Machine-learning estimates, not calculations

alpha-CaF₂, defect pair of F on the Ca site and an As-on-Ca substitution | ML-estimated HSE (remark: shallow levels aren't counted) | transition level above valence band (0/-2): 5.65 eV
ceria (CeO2) [Fm-3m], Cd on Ce's site next to Mn on Ce's site | estimated HSE | binding energy (positive if they attract) (Cd_Ce(-1) + Mn_Ce(+1) → Cd_Ce–Mn_Ce(0)): 0.78 eV
cubic Y2O3 [Ia-3], C on O's site next to interstitial N | ML-estimated HSE (remark: shallow levels aren't counted) | transition level above valence band (+3/+1): 3.08 eV
cubic Sc₂O₃, defect pair of a Li interstitial and a vacant O site | ML-predicted HSE (remark: shallow levels aren't counted) | transition level above valence band (+1/0): 4.92 eV
c-Si, defect pair of a Co interstitial and a C interstitial | surrogate HSE | binding energy (positive if they attract) (C_i(-1) + Co_i(0) → C_i–Co_i(-1)): 1.7 eV
4H-SiC [P6₃mc, hexagonal], defect pair of a Br-on-Si substitution and an Al-on-Si substitution | ML-estimated HSE | binding energy (positive if they attract) (Al_Si(-1) + Br_Si(-1) → Al_Si–Br_Si(-2)): -0.14 eV
α-SnO, defect pair of a F-on-O substitution and a Ba-on-Sn substitution | estimated HSE | binding energy (positive if they attract) (Ba_Sn(0) + F_O(+1) → Ba_Sn–F_O(+1)): 0.24 eV
zincblende CdTe [F4̄3m, cubic], interstitial Au (Auᵢ) diffusion, 1+ charge state | surrogate r²SCAN | migration barrier: 0.49 eV